Estimated by a model fitted to DFT

Rh(001) in contact with rock salt-type ZrC(001); surrogate r²SCAN+rVV10 (remark: this method has passed no lab check, and failed one on pairs that react); ideal work of separation (W_sep): 3.72 J/m²
R3m NiS(11-20) on F-43m YPtSb(110); surrogate r²SCAN+rVV10 (remark: this method failed a lab check: work of separation); separation work: 1.54 J/m²
hexagonal Si3N4(10-10) on top of trigonal La2O2S(01-11); surrogate r²SCAN+rVV10; separation work: 1.48 J/m²
P213 RuSi(100) on P-3m1 Ho2O2Se(0001); surrogate r²SCAN+rVV10; separation work: 1.41 J/m²
Au(001) on TaB(111) (CrB structure); surrogate r²SCAN+rVV10 (remark: this method has passed no lab check, and failed one on pairs that react); ideal work of separation (W_sep): 3.3 J/m²
tetragonal TaP(101) on top of orthorhombic Nb5B6(010); surrogate r²SCAN+rVV10; separation work: 3.95 J/m²
Tl(0001) in contact with Ta-terminated aluminium diboride-type TaB2(0001); surrogate r²SCAN+rVV10 (remark: this method has passed no lab check, and failed one on pairs that react); ideal work of separation (W_sep): 2.25 J/m²
hexagonal Ti2GaC(0001) on top of hexagonal TaSi2(0001); surrogate r²SCAN+rVV10; separation work: 4.86 J/m²
P41212 Ti5Si4(100) on Fm-3m Co2FeAl(111); surrogate r²SCAN+rVV10; separation work: 4.7 J/m²
cubic HfC(100) on top of tetragonal V3B2(201); surrogate r²SCAN+rVV10; separation work: 3.58 J/m²
hexagonal Ti(10-10) on top of orthorhombic NbB(010); surrogate r²SCAN+rVV10; separation work: 4.76 J/m²
cubic Pt(111) on top of orthorhombic ScSi(001); surrogate r²SCAN+rVV10; separation work: 4.52 J/m²
rhombohedral KErS2(10-11) on top of trigonal Er2O2Se(01-11); surrogate r²SCAN+rVV10; separation work: 0.62 J/m²
Fm-3m Co(111) on P63/mmc LaSeF(10-10); surrogate r²SCAN+rVV10 (remark: this method failed a lab check: work of separation); separation work: 0.47 J/m²
orthorhombic ZrSi(010) on top of tetragonal Th2N2Te(101); surrogate r²SCAN+rVV10 (remark: this method failed a lab check: work of separation); separation work: 0.93 J/m²
cubic SrTl(111) on top of tetragonal Ta4N5(001); surrogate r²SCAN+rVV10; separation work: 1.48 J/m²